Predictions of a model fitted to DFT

compound & functional & remark & Schottky barrier Φn [eV] \\
\hline
CaAg contact on SiGe(110) & ML-r2SCAN with HSE06 band edges & this method failed a lab check & 0.67 \\
Sr₅Ge₃ contact on AlN(101̄0) & ML-r2SCAN with HSE06 band edges & this method failed a lab check & 2.56 \\
VPt₃ contact on CdZnTe₂(001) & ML-r2SCAN with HSE06 band edges & this method failed a lab check & 0.88 \\
LuSi contact on diamond(110) & ML-r2SCAN with HSE06 band edges & this method failed a lab check & 4.29 \\
NbB on O-terminated diamond(111) & ML-r2SCAN with HSE06 band edges & this method failed a lab check & 3.35 \\
YS contact on β-Ga₂O₃(001) & ML-r2SCAN with HSE06 band edges & this method failed a lab check & -0.05 \\
Hf₅Si₃ contact on CdSe(101̄0) & ML-r2SCAN with HSE06 band edges & this method failed a lab check & -0.26 \\
Hf₂Ga contact on Ge(001) & ML-r2SCAN with HSE06 band edges & this method failed a lab check & 0.47 \\
NbC on Si(110) & ML-r2SCAN with HSE06 band edges & this method failed a lab check & 0.37 \\
ScNi₂ contact on ZnO(0001) & ML-r2SCAN with HSE06 band edges & this method failed a lab check & -0.63 \\
Zr3In on O-terminated diamond(110) & ML-r2SCAN with HSE06 band edges & this method failed a lab check & 3.42 \\
Y₅Si₃ contact on F-terminated diamond(111) & ML-r2SCAN with HSE06 band edges & this method failed a lab check & 0.45 \\
Sc₃In contact on Si(111) & ML-r2SCAN with HSE06 band edges & this method failed a lab check & 0.20 \\
CuTe contact on c-BN(001) & ML-r2SCAN with HSE06 band edges & this method failed a lab check & 3.40 \\
ScZn contact on ZnO(101̄0) & ML-r2SCAN with HSE06 band edges & this method failed a lab check & -0.29 \\
RhGa contact on ZnO(0001̄) & ML-r2SCAN with HSE06 band edges & this method failed a lab check & 0.05 \\
EuSi2 on Si(110), with segregated Zn & ML-r2SCAN with HSE06 band edges & this method failed a lab check & 0.60 \\
TiPt₈ contact on 6H-SiC(0001) & ML-r2SCAN with HSE06 band edges & this method failed a lab check & 1.73 \\
Nb3Ir on AlGaN2(000-1) & ML-r2SCAN with HSE06 band edges & this method failed a lab check & 1.80 \\
Y₂C contact on InGaP₂(001) & ML-r2SCAN with HSE06 band edges & this method failed a lab check & 0.42 \\
YAu contact on ZnS(110) & ML-r2SCAN with HSE06 band edges & this method failed a lab check & 0.87 \\
Pd₅In₃ contact on Ge(111) & ML-r2SCAN with HSE06 band edges & this method failed a lab check & 0.65 \\
Y₂Au contact on Ge(111) & ML-r2SCAN with HSE06 band edges & this method failed a lab check & 0.34 \\
Au3In on InGaP2(001) & ML-r2SCAN with HSE06 band edges & this method failed a lab check & 1.05 \\
Mo₂N contact on GaN(0001̄) & ML-r2SCAN with HSE06 band edges & this method failed a lab check & 1.37 \\
HfC contact on SiGe(110) & ML-r2SCAN with HSE06 band edges & this method failed a lab check & 0.61 \\
TiAl₃ contact on Si(111) & ML-r2SCAN with HSE06 band edges & this method failed a lab check & 0.42 \\
CaSi contact on AlGaN₂(101̄0) & ML-r2SCAN with HSE06 band edges & this method failed a lab check & 1.55 \\
AuSn contact on CdTe(001) & ML-r2SCAN with HSE06 band edges & this method failed a lab check & 0.34 \\
YAu on AlGaN2(000-1) & ML-r2SCAN with HSE06 band edges & this method failed a lab check & 1.64 \\
NbPtSi contact on AlGaN₂(101̄0) & ML-r2SCAN with HSE06 band edges & this method failed a lab check & 1.78 \\
PdTe₂ contact on α-Ga₂O₃(0001) & ML-r2SCAN with HSE06 band edges & this method failed a lab check & 2.27 \\